Estimated by a model fitted to DFT

| formula | theory | remark | work of separation [J/m²] |
|---|---|---|---|
| PtSb(10-10) (P6_3/mmc)/Co2FeAl(110) (Fm-3m) stack | ML-predicted r2SCAN+rVV10 | - | 2.7 |
| ZrB2(10-11) (P6/mmm)/Zr3GeO8(101) (I-42m) stack | ML-predicted r2SCAN+rVV10 | this method failed a lab check: work of separation | 1.9 |
| Al3Sc(111) in contact with MoSi2(110) (molybdenum disilicide structure) | ML-predicted r2SCAN+rVV10 | this method has passed no lab check, and failed one on pairs that react | 2.8 |
| VN(100) (Fm-3m)/Nb2B3(010) (Cmcm) stack | ML-predicted r2SCAN+rVV10 | - | 3 |
| TiN(001) in contact with KCl(110) (rock salt structure) | ML-predicted r2SCAN+rVV10 | this method failed a lab check: a work of adhesion's change between two substrates | 0.4 |
| CoGa3(111) (P4_2/mnm)/Li(111) (Im-3m) stack | ML-predicted r2SCAN+rVV10 | - | 2 |
| TiNiSn(110) (F-43m)/LaYO3(100) (Pnma) stack | ML-predicted r2SCAN+rVV10 | - | 2.2 |
| Pt(110) (Fm-3m)/BaHBr(001) (P4/nmm) stack | ML-predicted r2SCAN+rVV10 | this method failed a lab check: work of separation | 0.9 |
| Pm-3m ScPt(111) on I222 Ag2BaSnSe4(010) | ML-predicted r2SCAN+rVV10 | this method failed a lab check: work of separation | 1.9 |
| TaAs(101) (I4_1md)/NbP(103) (I4_1md) stack | ML-predicted r2SCAN+rVV10 | - | 2.3 |
| ZrTe3(001) (P2_1/m)/Ag(110) (Fm-3m) stack | ML-predicted r2SCAN+rVV10 | - | 1 |
| HfIr3(100) (Pm-3m)/FePt(001) (P4/mmm) stack | ML-predicted r2SCAN+rVV10 | - | 7.1 |